We used a machine-learned model to estimate what the named method would give for every value below; these are not calculations or measurements. Some random noise has been added.

Q: What is the estimated HSE binding energy (positive if they attract) (between neutral defects) for interstitial H next to interstitial Ta in tetragonal SrTiO3 (I4/mcm)? A: 0.7 eV.
Based on estimated r²SCAN+rVV10, the interfacial work of separation (both surfaces relaxed, impurity retained by the one that binds it more strongly) for an overlayer of Cu(001) on Sb₂O₃(100) with a sheet density of 6.8e14 boron atoms per cm² at the buried interface (remark: this method failed a lab check: a work of adhesion's change between two substrates) is estimated at 0.7 J/m^2.
The binding energy (positive if they attract) (between neutral defects) obtained with estimated HSE for the Re(Ge)–Ba(Si) pair in zinc-blende SiGe (alloy in an ordered configuration) is 1.9 eV.
If you need the energy of segregation (dopant at the optimal interface site minus dopant in the semiconductor) for a single magnesium atom replacing Ge sitting between the WSi₂ (MoSi2 type) film and the Ge(100) surface (remark: an idealized interface), estimated r²SCAN gives -1.8 eV.
The binding energy (positive if they attract) (between neutral defects) that estimated HSE assigns to the S-vacancy pair (Sᵢ–Va(Ge)) in zinc blende SiGe (alloy with ordered site occupancy) is 3.0 eV.
Property: complex binding energy (positive if bound) for neutral pair from neutral constituents; system: Pt in an interstitial position paired with an As substitutional on O (Pt_{i}–As_{O}) in hafnium orthosilicate (I4_1/amd, no. 141); estimated HSE value: 5.7 eV.
The relaxed work of separation obtained with estimated r²SCAN+rVV10 for the interface between Cu(001) and YOF(0001) containing 0.42 ML of hydrogen (remark: this method failed a lab check: a work of adhesion's change between two substrates) is 0.5 J/m^2.
